Surrogate-model predictions

According to ML-r²SCAN+rVV10, MgMoN<sub>2</sub> (0001) [P6<sub>3</sub>/mmc] with a ZrH<sub>2</sub> (101) [I4/mmm] overlayer (remark: this method failed a lab check: work of separation) has an ideal work of separation (W<sub>sep</sub>) of 1.6 J/m².
According to ML-r²SCAN+rVV10, P4/mbm Hf3Ge2(111) on Pm-3m ScPt(110) has an ideal work of separation (W<sub>sep</sub>) of 2.8 J/m².
According to ML-r²SCAN+rVV10, P4/mmm CuAu(101) on P-6m2 MoP(10-11) has an ideal work of separation (W<sub>sep</sub>) of 2.8 J/m².
According to ML-r²SCAN+rVV10, Pnma SrNbO3(010) on I4/mmm TiGa3(001) has an ideal work of separation (W<sub>sep</sub>) of 2.3 J/m².
According to ML-r²SCAN+rVV10, AcCl<sub>3</sub> (10-10) [P6<sub>3</sub>/m] with a MgTe (10-10) [P6<sub>3</sub>mc] overlayer has an ideal work of separation (W<sub>sep</sub>) of 0.3 J/m².
At the ML-r²SCAN+rVV10 level, Co (0001) in contact with Ti-terminated CaTiO<sub>3</sub> (010) (orthorhombic perovskite type) (remark: this method failed a lab check: a work of adhesion's change between two substrates) shows a separation work of 1.6 J/m².
According to ML-r²SCAN+rVV10, Fd-3m YIr2(111) on P-3m1 ZrS2(0001) (remark: this method failed a lab check: work of separation) has an ideal work of separation (W<sub>sep</sub>) of 2 J/m².
According to ML-r²SCAN+rVV10, Nb<sub>2</sub>Se<sub>9</sub> (001) [P-1] with a PtSn (10-10) [P6<sub>3</sub>/mmc] overlayer (remark: this method failed a lab check: work of separation) has an ideal work of separation (W<sub>sep</sub>) of 0.5 J/m².
At the ML-r²SCAN+rVV10 level, GaAs (110) [F-43m] with a PbF<sub>2</sub> (111) [Fm-3m] overlayer shows an ideal work of separation (W<sub>sep</sub>) of 0.6 J/m².
According to ML-r²SCAN+rVV10, As<sub>2</sub>Se<sub>3</sub> (010) [P2<sub>1</sub>/c] with a Mg<sub>2</sub>V<sub>2</sub>O<sub>7</sub> (010) [P-1] overlayer has an ideal work of separation (W<sub>sep</sub>) of 0.3 J/m².
At the ML-r²SCAN+rVV10 level, IrSi (101) [Pnma] with an Ag (111) [Fm-3m] overlayer shows an ideal work of separation (W<sub>sep</sub>) of 2.3 J/m².
According to ML-r²SCAN+rVV10, AlNbO<sub>4</sub> (001) [C2/m] with a SrMg (100) [Pm-3m] overlayer (remark: this method failed a lab check: work of separation) has an ideal work of separation (W<sub>sep</sub>) of 1 J/m².
At the ML-r²SCAN+rVV10 level, Pm-3m Cu3Au(110) on R3m NiS(11-20) shows an ideal work of separation (W<sub>sep</sub>) of 1.9 J/m².
According to ML-r²SCAN+rVV10, I4/mmm Pt2Si(101) on F-43m CuBr(111)A (remark: this method failed a lab check: work of separation) has an ideal work of separation (W<sub>sep</sub>) of 1.3 J/m².
At the ML-r²SCAN+rVV10 level, P4/mbm YB4(100) on Fm-3m Mg2Sn(111) (remark: this method failed a lab check: work of separation) shows an ideal work of separation (W<sub>sep</sub>) of 1.6 J/m².
According to ML-r²SCAN+rVV10, Cmcm ZrSi2(010) on P6/mmm YCu5(0001) has an ideal work of separation (W<sub>sep</sub>) of 3.7 J/m².